Calculated results with some random noise added

Compound  Symmetry  Case  Functional  (0/1−) level relative to the valence band maximum [eV]
monoclinic hafnium(IV) oxide  P2_1/c  fluorine–nitrogen defect pair (FO–NO)  approximate HSE06  5.94